Within ML-r2SCAN with spin–orbit coupling, SrCaAgSb (F-43m, cubic) is found to have a coefficient α of the SOC-induced valence-band spin splitting of 0.591 eV Å.
Within ML-r2SCAN+rVV10, SrPdAgSb2 (I-4m2, tetragonal) is found to have a color coordinate L* of 71.
Within ML-r2SCAN+rVV10, CaMo6Te3S3 (P-6, hexagonal) (remark: probably metallic, and in good metals electrons carry most of the heat) is found to have a κph,min of 0.58 W/m·K.
Sr3Ca14Ti7Pt7O44 (P21/c, monoclinic) (for T = 300 K) was studied in ML-r2SCAN, where its heat-capacity-weighted anharmonic phonon linewidth as a percentage of frequency equals 2.9.
Within ML-r2SCAN, BePd4Se2I2Br4 (I-4m2, tetragonal) (for T = 300 K) is found to have a heat-capacity-weighted anharmonic phonon linewidth as a percentage of frequency of 1.5.
Within ML-PBEsol, Y8Al6Co2C11 (P-1) is found to have a max. atomic moment of 0.6 μ_B.
Within ML-r2SCAN, Ag2NiGaF6 (P21/c, monoclinic) is found to have a ρλ of 56 ×10⁻¹⁶ Ω m².
Within ML-r2SCAN+rVV10, Ba2CaSb2 (Ibam, orthorhombic) (for T = 300 K) is found to have a frequency at which the normalised accumulated lattice thermal conductivity reaches 90% of 115 cm-1.
MnSn2O6 (P42/mnm) was studied in ML-r2SCAN+U, where its spontaneous magnetization equals 0.00 T.
Within ML-r2SCAN+rVV10, La7TeI12 (R-3, rhombohedral) is found to have an imaginary dielectric function ε2 (interband only) at 1 eV of 5.2.
Hf6TmAl (R3m, rhombohedral) was studied in ML-r2SCAN, where its imaginary dielectric function ε2 (interband only) at 3 eV equals 15.
Li6MgIn5 (Cmmm) was studied in ML-r2SCAN, where its elastic modulus equals 60 GPa.